# Learned estimates of DFT results (not first-principles results)

an ML model of a learned potential predicts that amorphous Al$_{0.6}$Si$_{0.4}$O$_{1.551}$N$_{0.099}$ has a specific mass of 2.7 g/cm3. an ML model of a learned potential gives amorphous As$_{30}$Si$_{17}$S$_{39}$Se$_{14}$ a specific mass of 2.8 g/cm3. an ML model of a learned potential predicts that amorphous As$_{23}$Ge$_{16}$Si$_{12}$Se$_{49}$ has a specific mass of 4.0 g/cm3. an ML model of a learned potential gives amorphous As$_{20}$Si$_{12}$Se$_{40}$Te$_{28}$ a specific mass of 4.3 g/cm3. an ML model of a learned potential predicts that amorphous 41.4Y$_{2}$O$_{3}$–49.6GeO$_{2}$–9Sc$_{2}$O$_{3}$ (mol%) has a specific mass of 4.6 g/cm3. an ML model of a learned potential gives amorphous Al52Si48 oxynitride with 20% N a specific mass of 2.7 g/cm3. an ML model of a learned potential predicts that amorphous As$_{20}$Sb$_{9}$Te$_{71}$ has a specific mass of 5.8 g/cm3. an ML model of a learned potential predicts that amorphous Si$_{0.56}$La$_{0.44}$O$_{1.317}$N$_{0.309}$ has a specific mass of 4.5 g/cm3. an ML model of a learned potential gives amorphous As43Si9S14Se22Te12 a specific mass of 3.9 g/cm3. an ML model of a learned potential predicts that amorphous As89Y11 oxynitride with 19% N has a specific mass of 4.1 g/cm3. an ML model of a learned potential predicts that amorphous Si$_{0.94}$La$_{0.06}$O$_{1.047}$N$_{0.615}$ has a specific mass of 2.9 g/cm3. an ML model of a learned potential predicts that amorphous 77.3SiO$_{2}$–13.5Al$_{2}$O$_{3}$–9.2La$_{2}$O$_{3}$ (mol%) has a specific mass of 3.0 g/cm3. an ML model of a learned potential predicts that amorphous 58.8SiO$_{2}$–24.2Y$_{2}$O$_{3}$–6.5Sc$_{2}$O$_{3}$–10.5SrO (mol%) has a specific mass of 3.8 g/cm3. an ML model of a learned potential predicts that amorphous Ge16Si12As10S59Se3 has a specific mass of 2.4 g/cm3. an ML model of a learned potential gives amorphous Si$_{0.6}$Y$_{0.4}$O$_{1.075}$N$_{0.483}$ a specific mass of 3.8 g/cm3. an ML model of a learned potential gives amorphous Ga$_{45}$S$_{51}$Se$_{4}$ a specific mass of 3.6 g/cm3.